Surrogate-model predictions

ML-r²SCAN+rVV10 run on Im-3m Cr(100) on P21/c MoO2(010) finished: interface separation energy = 2.7 J/m2
ML-r²SCAN+rVV10 run on F-43m NbRuSb(110) on Imma SiB3(010) finished: interface separation energy = 2.6 J/m2
ML-r²SCAN+rVV10 run on BaAg5(0001) [P6/mmm]/Cs2PtC2(10-10) [P-3m1] (remark: this method failed a lab check: work of separation) finished: interface separation energy = 0.4 J/m2
ML-r²SCAN+rVV10 run on SiO2(001) [I-42d]/RuSb2(101) [Pnnm] finished: interface separation energy = 1.5 J/m2
ML-r²SCAN+rVV10 run on Zr2InN(10-10) [P6_3/mmc]/NiSi(001) [Pnma] finished: interface separation energy = 2.7 J/m2
ML-r²SCAN+rVV10 run on Sb(0001)–IrSi(011) interface (remark: this method has passed no lab check, and failed one on pairs that react) finished: work of interfacial separation per unit area = 1 J/m2
ML-r²SCAN+rVV10 run on BaTiF6(10-10) [R-3m]/IrF3(10-14) [R-3c] finished: interface separation energy = 1.1 J/m2
ML-r²SCAN+rVV10 run on Nb(110)–corundum-structured In2O3(11−20) interface (remark: this method failed a lab check: a work of adhesion's change between two substrates) finished: work of interfacial separation per unit area = 3.6 J/m2
ML-r²SCAN+rVV10 run on P6/mmm YGa2(0001) on Pnma Ni3B(010) finished: interface separation energy = 3.7 J/m2
ML-r²SCAN+rVV10 run on Ir(100) [Fm-3m]/YOF(0001) [R-3m] (remark: this method failed a lab check: work of separation) finished: interface separation energy = 0.5 J/m2
ML-r²SCAN+rVV10 run on R3c BiFeO3(11-20) on P-4m2 AlGaAs2(112) [zincblende (110)] finished: interface separation energy = 1.7 J/m2
ML-r²SCAN+rVV10 run on NbP(101) [I4_1md]/Nb5Ge3(101) [I4/mcm] finished: interface separation energy = 3.8 J/m2